Estimates for ideal, clean interfaces

Formula; Theory; Interface separation energy [J/m²]
α-V3S(101)/body-centered cubic Ta(110) interface; ML-r2SCAN+rVV10; 4.2